Output of a DFT surrogate for possibly hypothetical materials (not first-principles results):

compound	symmetry	theory	R(450 nm) [%]
YInP4Pd2Au6	P-42m	ML-r2SCAN	46.2
intermetallic LaZrGaMg	F4̄3m, no. 216	ML-r2SCAN	56.6
intermetallic Y₉Mg₆Mn₂₀Cu₅	Pmmm, no. 47	ML-r2SCAN	49.6
Ti₂SnTe (titanium tin telluride)	P2₁/m, no. 11	ML-r2SCAN+rVV10	43.2
intermetallic La₂Pd₄AlSn	P3̄m1, no. 164	ML-r2SCAN	37.8
Nb₄AlP₂ (niobium aluminum phosphide)	I4/mcm, no. 140	ML-r2SCAN	50.9
intermetallic Sr₅Ga₃Ni₈Pt	P4/mmm, no. 123	ML-r2SCAN	45.3
Ti3RhGa2	P4/mmm	ML-r2SCAN	49.6